These calculated values have been blurred a little, so none is exact

Formula, Symmetry, Case, Theory, Remark, (+1/0) defect level above the top of the valence band [eV]
alpha-quartz SiO2, P3221, N on O's site next to interstitial F, approximate HSE, N_O–F_i can rearrange into a lower defect, 1.46